compound & space group & case & method & remark & result \\
\hline
SrBa3P2Se & Cmcm & at 300 K & ML-r²SCAN & - & lattice thermal conductivity κ_l in the absence of isotopic disorder 1.05 W m⁻¹ K⁻¹ \\
strontium nickel fluoride SrNiF4 & I4/mcm & at 300 K & ML-r²SCAN & - & lattice thermal conductivity κ_l in the absence of isotopic disorder 3.7 W m⁻¹ K⁻¹ \\
ScNiBi(110)/Mo(100) interface & - & - & ML-r2SCAN+rVV10 & this method failed a lab check & separation work 3.12 J/m^2 \\
SnS2(0001)/SnTe(110) interface, fit 2 & - & - & ML-r2SCAN+rVV10 & this method failed a lab check & separation work 0.23 J/m^2 \\